{"compound": "strontium hafnate", "space_group": "R3c", "system": "strontium interstitial migration, ion charge: 2, path: the easiest", "method": "ML-HSE06 on a learned potential's paths", "barrier height for migration [eV]": 1.13}
{"compound": "film of ZrSiS(001) [P4/nmm] on Pd7Se4(110) [P2_12_12]", "method": "ML-r²SCAN+rVV10", "remark": "this method failed a lab check", "work of separation W_sep [J m-2]": 1.14}
{"compound": "amorphous Se0.39Te0.36Si0.25", "method": "ML-r²SCAN+rVV10", "remark": "a learned potential made the glass", "formation energy [eV atom⁻¹]": -0.18}
{"compound": "1L SnSe contacted by Al(110)", "method": "ML-r²SCAN+rVV10 with HSE06 band edges", "remark": "this method failed a lab check", "E_c − E_F at the interface [eV]": 0.58}
{"compound": "amorphous Sb0.59Se0.28As0.13", "method": "ML-r²SCAN+rVV10", "remark": "a learned potential made the glass", "density (d) [g/cm^3]": 5.73}
{"compound": "AlP0.625Sb0.375–Zn0.875Cd0.125Se heterointerface grown on Si(001)", "method": "ML-HSE06 + spin-orbit coupling", "remark": "this method failed a lab check", "barrier height for holes going from AlP0.625Sb0.375 to Zn0.875Cd0.125Se [eV]": 0.96}
{"compound": "La2YIn3Te6", "space_group": "C2/m", "method": "ML-DFT-HSE06", "electronic part of the relative permittivity (ε_el)": 9.7}
{"compound": "InAs0.8125Sb0.1875–InAs0.4375P0.5625 heterointerface grown on InAs0.4375P0.5625(001)", "method": "ML-HSE06 + spin-orbit coupling", "remark": "this method failed a lab check", "barrier height for holes going from InAs0.8125Sb0.1875 to InAs0.4375P0.5625 [eV]": 0.54}
{"compound": "Mn4ZnNi4Ge", "space_group": "I4/m", "method": "ML-DFT-r2SCAN", "predicted electronic band gap [eV]": 0.00}
{"compound": "Mn2GaSi", "space_group": "P4/mmm", "system": "(100) surface", "method": "ML-DFT-r2SCAN", "WF [eV]": 4.28}
{"compound": "HfPt2In9", "space_group": "P6/mmm", "method": "ML-DFT-r2SCAN", "plasma frequency [eV]": 4.02}
{"compound": "SrSnF4", "space_group": "P4/nmm", "method": "ML-DFT-HSE06", "electronic part of the relative permittivity (ε_el)": 2.93}
{"compound": "Hf2Cu2Zn3", "space_group": "Cmcm", "method": "ML-DFT-r2SCAN", "predicted electronic band gap [eV]": 0.00}
{"compound": "CaLaMo2O6", "space_group": "Pm", "method": "ML-r²SCAN+U", "K_0 [GPa]": 180}
{"compound": "Hf2ZrAl2Si2O13", "space_group": "P2_1/c", "method": "ML-DFT-r2SCAN", "remark": "without LO-TO splitting", "highest Γ-point phonon frequency [cm^-1]": 1022}
{"compound": "anti-CdI2-structured Nb2C(01−11) with a Pd(001) overlayer", "method": "ML-r²SCAN+rVV10", "remark": "this method failed a lab check", "work of separation W_sep [J m-2]": 4.40}
{"compound": "Ti7NbGe8", "space_group": "P21/m", "method": "ML-DFT-r2SCAN", "resistivity ρ at 300 K [micro-ohm cm]": 48}
{"compound": "Sr3PbGa8S16", "space_group": "Fddd", "method": "ML-DFT-r2SCAN", "K_0 [GPa]": 43.6}
{"compound": "Hf3Ru/a-ZrO2 stack", "method": "ML-DFT-r2SCAN", "remark": "a learned potential made the glass; this method failed a lab check", "effective work function [eV]": 3.69}
{"compound": "amorphous La0.44Al0.33Si0.15Ta0.08O1.66", "method": "ML-DFT-r2SCAN", "remark": "a learned potential made the glass", "predicted band gap including tail states [eV]": 4.30}
{"compound": "ScSn3Bi5", "space_group": "Pm", "method": "ML-r²SCAN+rVV10", "K_0 [GPa]": 39.1}
{"compound": "Hg0.5625Mg0.4375S–MgS0.9375Se0.0625 heterointerface grown on ZnSe(110)", "method": "ML-HSE06 + spin-orbit coupling", "remark": "this method failed a lab check", "barrier height for electrons going from Hg0.5625Mg0.4375S to MgS0.9375Se0.0625 [eV]": 1.56}
{"compound": "Nb3Ga2 on GaN(000-1)", "method": "ML-DFT-r2SCAN", "interfacial energy per unit area (γ_int) [J m-2]": 1.65}
{"compound": "Fm-3m Al(111) on P63mc GaAs(11-20)", "method": "ML-r²SCAN+rVV10 with HSE06 band edges", "remark": "this method failed a lab check", "E_c − E_F at the interface [eV]": 0.71}